Surrogate-model predictions

Q: What does ML-predicted r²SCAN+rVV10 give for a Mo3Ga(111) [Pm-3n]/LuPO4(100) [I41/amd] junction (remark: this method failed a lab check: work of separation)?
A: The W_sep is 1.29 J/m2.

Task: estimate the ML-predicted r²SCAN+rVV10 result for a Ga(100) [Cmce]/Ta5N6(0001) [P63/mcm] junction.
Answer: W_sep 2.32 J/m2

Q: What does ML-predicted r²SCAN+rVV10 give for R-3m Y2C(10-14) on I4/mmm BaO2(001) (remark: this method failed a lab check: work of separation)?
A: The W_sep is 4.69 J/m2.

Task: estimate the ML-predicted r²SCAN+rVV10 result for the Co(0001)–Sn-terminated orthorhombic perovskite-structured CaSnO3(010) interface (remark: this method failed a lab check: a work of adhesion's change between two substrates).
Answer: W_sep 1.99 J/m2

Q: What does ML-predicted r²SCAN+rVV10 give for the Rh(001)–B-terminated aluminium diboride-structured VB2(0001) interface (remark: this method has passed no lab check, and failed one on pairs that react)?
A: The W_sep is 5.28 J/m2.

Q: What does ML-predicted r²SCAN+rVV10 give for I-4 Ni3P(101) on I41/a SrAu2O4(110) (remark: this method failed a lab check: work of separation)?
A: The W_sep is 3.14 J/m2.

Task: estimate the ML-predicted r²SCAN+rVV10 result for P63mc ZnS(0001)B on P63/mmc Li3P(0001).
Answer: W_sep 0.45 J/m2

Q: What does ML-predicted r²SCAN+rVV10 give for a TiSi2(001) [Fddd]/TaP(001) [I41md] junction?
A: The W_sep is 4.6 J/m2.

Q: What does ML-predicted r²SCAN+rVV10 give for a ZnAl2Te4(100) [I-4]/GeTe(100) [Fm-3m] junction?
A: The W_sep is 0.24 J/m2.

Q: What does ML-predicted r²SCAN+rVV10 give for F-43m ZnTe(100) on I-42m Cu2CdSnTe4(001)?
A: The W_sep is 0.75 J/m2.

Q: What does ML-predicted r²SCAN+rVV10 give for Pm-3m SrTiO3(110) on Pnnm InS(010)?
A: The W_sep is 0.86 J/m2.

Task: estimate the ML-predicted r²SCAN+rVV10 result for a HfRu(110) [Pm-3m]/Nb(111) [Im-3m] junction.
Answer: W_sep 3.85 J/m2